Surrogate-model predictions

crystal & space group & case & method & result \\
\hline
m-HfO2 & - & Te on O's site next to interstitial Li & ML-estimated HSE06 & binding energy with pair and constituents neutral 0.46 eV \\
wurtzite AlN & - & Mn-on-Al substitution and the Y-on-Al substitution on neighbouring sites & ML-predicted HSE06 & pair binding energy at total charge +2 0.17 eV \\
h-BN & - & nearest-neighbor pair of interstitial F and interstitial Cr & ML-estimated HSE06 & binding energy (positive if they attract) (Cr_i(+2) + F_i(-1) → Cr_i–F_i(+1)) 3.15 eV \\
α-quartz SiO2 & - & nearest-neighbor pair of a missing O atom and O substituting for Si & ML-estimated HSE06 & binding energy (positive if they attract) (between neutral defects) 3.38 eV \\
diamond cubic Si & Fd-3m & one O atom in an interstitial position in the first coordination shell of one Fe atom in an interstitial position & estimated HSE06 & energy gain upon Fe_i(+1) + O_i(0) → Fe_i–O_i(+1) 0.44 eV \\
β-Ga2O3 & C2/m & H_i interstitial beside carbon on the gallium site & ML-predicted HSE06 & binding energy for E_F pinned at the conduction band's bottom 1.85 eV \\
α-Al2O3 & R-3c & Ta atom occupying an Al site beside a Hf atom occupying an Al site & estimated HSE06 & stabilization energy of the pair in Hf_Al(+1) + Ta_Al(+1) → Hf_Al–Ta_Al(+2) -0.05 eV \\
quartz-type GeO2 & - & 1NN complex of an extra F atom between lattice sites with Te substituting for O & ML-estimated HSE06 & equilibrium binding energy at mid-gap 0.93 eV \\
4H-SiC & P63mc & Mg on C's site next to vanadium (V, which isn't a vacancy) on Si's site & ML-estimated HSE06 & pairing energy for Mg$_{C}$[0] + vanadium$_{Si}$[1+] ⇌ (Mg$_{C}$–vanadium$_{Si}$)[1+] (> 0 is attractive) 1.73 eV \\
CuAu-I ordered InGaAs2 & P-4m2 & complex of a Ta_In substitution and a nickel interstitial, an ordered alloy & ML-HSE06 & binding energy (positive if they attract) (Fermi level at the valence band's top) -0.13 eV \\
Hf0.5Zr0.5O2 in hafnia's polar orthorhombic form, with Hf and Zr in alternate (001) planes & - & nearest-neighbor pair of a N interstitial and Mg on the Zr site & ML-estimated HSE06 & complex binding energy for total charge +2 2.38 eV \\
diamond & - & Sn on C's site next to interstitial Fe & ML-predicted HSE06 & binding energy associated with Sn_C(0) + Fe_i(0) → Sn_C–Fe_i(0) 0.44 eV \\
wurtzite GaN & P63mc & Ge on Ga's site next to interstitial Be & ML-estimated HSE06 & binding energy in the neutral charge state 0 eV \\
m-ZrO2 & - & W on Zr's site next to interstitial C & surrogate HSE06 & neutral-state association energy 1.7 eV \\
crystalline InGaZnO4, with Ga and Zn ordered in rows & - & nearest-neighbour pair of the Zn-on-Ga substitution and Lu at a site normally held by Ga & ML-predicted HSE06 & fixed-charge binding energy (q = 0) 0.15 eV \\